# Neural-network predictions for possibly hypothetical materials

According to ML-r2SCAN+rVV10, a (010)-oriented surface of Ag2CsVS4 [Pmn21] has an E_vac − E_VBM of 4.96 eV. At the ML-r2SCAN+rVV10 level, Na3HBrCl [P21/m] shows an effective hole mass of 4.1 m0. According to ML-r2SCAN with HSE06 band edges, a film of Mo3Ge on GaAs(110) (remark: this method failed a lab check) has a φ_Bn of 0.57 eV. According to ML-HSE06+SOC, In0.1875Al0.8125Sb/In0.75Al0.25As0.75Sb0.25 on In0.875Al0.125As(001) (remark: this method failed a lab check) has a valence-band edge of In0.1875Al0.8125Sb above that of In0.75Al0.25As0.75Sb0.25 of 0.27 eV. At the ML-DFT-r2SCAN level, the (010) surface of Rb3(HSeO4)(SeO4) [P1] (from the bulk band edges) shows an E_vac − E_VBM of 6.59 eV. According to ML-r2SCAN+rVV10 with HSE06 band edges, BiFeO3(11-20) (R3c) with an Ir(100) (Fm-3m) overlayer (remark: this method failed a lab check) has a φ_Bn of 1.55 eV. At the ML-DFT-r2SCAN level, KFrBiUO7 [P21/m] shows a r2SCAN-BTE orientationally averaged lattice thermal conductivity at room temperature in the isotopically pure limit of 1.24 W/(m K). According to ML-DFT-r2SCAN, a (031)-oriented surface of Si2Mo2P2O13 [Imm2] has an E_vac − E_VBM of 6.34 eV. At the ML-r2SCAN+rVV10 with HSE06 band edges level, the Sb(01-12)/monolayer ZrSe2 junction (remark: this method failed a lab check) shows a φ_Bn of 0.23 eV. At the ML-r2SCAN+rVV10 with HSE06 band edges level, YScO3(100) (Pnma) with a Pt(100) (Fm-3m) overlayer (remark: this method failed a lab check) shows a φ_Bn of 3.40 eV. According to an ML model of the study of a defect (r2SCAN, against HSE06's band edges), an Ag interstitial defect in Ga8SbAs7 [F-43m] (remark: further charges may be stable) has a mid-gap defect formation energy in the most favourable chemical-potential limit of 1.90 eV. At the ML-r2SCAN+rVV10 level, Cu(100) (Fm-3m) with a CaSnF6(01-12) (R-3) overlayer, coincidence cell 2 (remark: this method failed a lab check) shows a work of separation (WoS) of 0.63 J m⁻². According to an ML model of the study of a defect (r2SCAN+rVV10, against HSE06's band edges), an As interstitial defect in AgIn3Sb2Te2 [P-4m2] (remark: further charges may be stable) has a mid-gap defect formation energy in the most favourable chemical-potential limit of 2.39 eV. According to ML-r2SCAN+rVV10, Tl4As2S5 [P4/ncc] has a predicted VBM–CBM gap of 1.42 eV. According to an ML model of a learned potential, amorphous As0.31Te0.28Se0.23Si0.1Sb0.08 has a ρ_mass of 4.63 g/cm^3. At the ML-DFT-r2SCAN level, Ti5Sn2O5 [P3] shows a formation energy of -2.29 eV per atom. At the ML-DFT-r2SCAN level, a (001)-oriented surface of Na3Hg2ZnP3 [Cmcm] shows a γ_surf of 0.37 J m⁻². According to ML-r2SCAN+U, iron(III) niobate [P2/c] (remark: without LO-TO splitting) has an ω_max(Γ) of 809 cm⁻¹. According to ML-r2SCAN+rVV10, amorphous Si0.58B0.28Ge0.14O1.86 (remark: a learned potential made the glass) has an energy of formation ΔE_f of -2.67 eV per atom. According to ML-HSE06+SOC, InAlN (In fraction 0.3125)/Mg0.25Cd0.25Zn0.5O, coherently strained to (10−10)-oriented Al0.1875Ga0.8125N (remark: this method failed a lab check) has a valence-band edge of In0.3125Al0.6875N above that of Mg0.25Cd0.25Zn0.5O of 0.01 eV. According to ML-r2SCAN+rVV10, C8H10Cl3NO8Pb [P-1] has a formation energy of -0.73 eV per atom. According to ML-DFT-r2SCAN, TiV2Pt6 [Immm] has a shear modulus of 105 GPa. According to ML-r2SCAN+rVV10 with HSE06 band edges, the Sn(101)/monolayer PtSe2 junction (remark: this method failed a lab check) has a φ_Bn of 0.73 eV. At the ML-r2SCAN+rVV10 with HSE06 band edges level, AlNbO4(001) (C2/m) covered by In4Se3(100) (Pnnm) shows a valence-band edge of In4Se3 above that of AlNbO4 of 3.80 eV.